A fitted model's guesses.

CoGa2Al (P42/mnm) by ML-DFT (r2SCAN) → average volume per atom 15.4 Å³/atom
Ra₄IrO₆(O₂) (C2/m, monoclinic) by ML-DFT (r2SCAN) → average volume per atom 17.9 Å³/atom
Ca₂Pd₃GaAl₄ (R3̄m, rhombohedral) by ML-DFT (r2SCAN) → average volume per atom 19.2 Å³/atom
Sr₆La₃Cu₃Bi₅Te₃O₃₀ (P1̄, triclinic) by ML-r2SCAN+U → average volume per atom 14.3 Å³/atom
Sr₄TiSi₂SnO₁₂ (P1̄, triclinic) by ML-DFT (r2SCAN) → average volume per atom 12.8 Å³/atom
Gd₅Cr₂Co₃S₄O₆ (R3̄, rhombohedral) by ML-DFT (r2SCAN) → average volume per atom 15.4 Å³/atom
Cs₆Li₂ZrSnO₈ (P1, triclinic) by ML-DFT (r2SCAN) → average volume per atom 21.8 Å³/atom
BaAlBO₄ (Cm, monoclinic) by ML-r2SCAN+rVV10 → average volume per atom 13.2 Å³/atom
KOsOCl4 (C2/m) by ML-r2SCAN+rVV10 → average volume per atom 22.2 Å³/atom
Bi14O20(SO4) (Cm) by ML-DFT (r2SCAN) → average volume per atom 16.7 Å³/atom
Li₂SrGeSe₄ (I4̄2m, tetragonal) by ML-DFT (r2SCAN) → average volume per atom 23.8 Å³/atom
Fe3Pt4Ge (P4/mmm) by ML-DFT (r2SCAN) → average volume per atom 14.2 Å³/atom